Values estimated by a neural network for real and hypothetical materials (not first-principles results):

When Al9 Ce2 Ni3 Pd22 Si1 (space group P-4m2) is calculated with ML-r2SCAN meta-GGA, the ε_2 at 2 eV excluding the intraband (Drude) term is 19.4. When As4 Co6 Ga2 Ni3 Ru9 (space group P4/mmm) is calculated with ML-r2SCAN+rVV10, the ε_2 at 2 eV excluding the intraband (Drude) term is 26.8. When Ir1 Mg1 Ni1 Zr1 (space group F-43m) is calculated with ML-r2SCAN meta-GGA, the ε_2 at 2 eV excluding the intraband (Drude) term is 10.2. We ran ML-r2SCAN meta-GGA on Ir1 La1 (space group Pm-3m) and found that its ε_2 at 2 eV excluding the intraband (Drude) term is 18.9. When C3 Co3 Sc17 Se6 Si6 (space group P4/nbm) is calculated with ML-r2SCAN meta-GGA, the ε_2 at 2 eV excluding the intraband (Drude) term is 13.8. When HfCo3Sn5Rh3 (space group I41/amd) is calculated with ML-r2SCAN meta-GGA, the ε_2 at 2 eV excluding the intraband (Drude) term is 19.4. We ran ML-r2SCAN meta-GGA on Sr2Ag3Ca4Ni (space group P-4m2) and found that its ε_2 at 2 eV excluding the intraband (Drude) term is 8.1. When Ba2 Ga2 O1 Sn2 (space group I4/mmm) is calculated with ML-r2SCAN meta-GGA, the ε_2 at 2 eV excluding the intraband (Drude) term is 18.0. When Cs1 Pd4 Y8 (space group I4/m) is calculated with ML-r2SCAN+rVV10, the ε_2 at 2 eV excluding the intraband (Drude) term is 13.6. We ran ML-r2SCAN meta-GGA on Co3 Nb2 Ru3 Sc4 (space group Cmmm) and found that its ε_2 at 2 eV excluding the intraband (Drude) term is 24.9. When Ag2 Ge2 La3 Sn2 (space group Pm) is calculated with ML-r2SCAN meta-GGA, the ε_2 at 2 eV excluding the intraband (Drude) term is 18.8. When Mg1 Ni4 Rh7 W2 Zn4 (space group P21/m) is calculated with ML-r2SCAN meta-GGA, the ε_2 at 2 eV excluding the intraband (Drude) term is 31.3. We ran ML-r2SCAN meta-GGA on ordered Ba0.5Ca0.5MgAg2 (space group R-3m) and found that its ε_2 at 2 eV excluding the intraband (Drude) term is 7.5. When Dy1 Ga2 Pd2 Rh1 Sc3 (space group Amm2) is calculated with ML-r2SCAN meta-GGA, the ε_2 at 2 eV excluding the intraband (Drude) term is 14.7. We ran ML-r2SCAN meta-GGA on Be1 Sb2 Ti6 (space group P-62m) and found that its ε_2 at 2 eV excluding the intraband (Drude) term is 16.6. We ran ML-r2SCAN meta-GGA on Er3 Si5 (space group P-62m) and found that its ε_2 at 2 eV excluding the intraband (Drude) term is 26.6. We ran ML-r2SCAN meta-GGA on Ga1 Ge5 La8 (space group Pmmm) and found that its ε_2 at 2 eV excluding the intraband (Drude) term is 17.4. We ran ML-r2SCAN meta-GGA on HfPd4GeAl2 (space group R-3m) and found that its ε_2 at 2 eV excluding the intraband (Drude) term is 16.5. When Ca4 In2 Zn1 (space group I4/mmm) is calculated with ML-r2SCAN meta-GGA, the ε_2 at 2 eV excluding the intraband (Drude) term is 9.3. When C4 Lu5 Ta1 (space group C2/m) is calculated with ML-r2SCAN meta-GGA, the ε_2 at 2 eV excluding the intraband (Drude) term is 13.6. When Al1 Hf1 Ni1 Zn1 (space group F-43m) is calculated with ML-r2SCAN meta-GGA, the ε_2 at 2 eV excluding the intraband (Drude) term is 15.0. When Y5Mg4Zn5Pt12 (space group P4/nmm) is calculated with ML-r2SCAN meta-GGA, the ε_2 at 2 eV excluding the intraband (Drude) term is 16.3. When HfPt2Ag (space group Pmmn) is calculated with ML-r2SCAN meta-GGA, the ε_2 at 2 eV excluding the intraband (Drude) term is 20.5. When MgY2In4Zn (space group P-3m1) is calculated with ML-r2SCAN meta-GGA, the ε_2 at 2 eV excluding the intraband (Drude) term is 26.5. We ran ML-r2SCAN+rVV10 on P1 Sb3 Se2 Y6 (space group C2/m) and found that its ε_2 at 2 eV excluding the intraband (Drude) term is 7.3. When CaPdZn (space group Imma) is calculated with ML-r2SCAN meta-GGA, the ε_2 at 2 eV excluding the intraband (Drude) term is 9.8. We ran ML-r2SCAN meta-GGA on Co17 Mo12 (space group P63/mmc) and found that its ε_2 at 2 eV excluding the intraband (Drude) term is 33.6. We ran ML-r2SCAN meta-GGA on Ca2 Ga4 Pd1 Rh3 (space group P-4m2) and found that its ε_2 at 2 eV excluding the intraband (Drude) term is 15.4. We ran ML-r2SCAN meta-GGA on Ga3 Y1 Zn8 (space group P3m1) and found that its ε_2 at 2 eV excluding the intraband (Drude) term is 34.1. We ran ML-r2SCAN meta-GGA on Ba4MgFe4Ru3 (space group P6/mmm) and found that its ε_2 at 2 eV excluding the intraband (Drude) term is 17.7. We ran ML-r2SCAN meta-GGA on Cd6 O5 (space group C2/m) and found that its ε_2 at 2 eV excluding the intraband (Drude) term is 3.04. When Al1 Au4 Mg1 Pt2 (space group R-3m) is calculated with ML-r2SCAN meta-GGA, the ε_2 at 2 eV excluding the intraband (Drude) term is 9.9.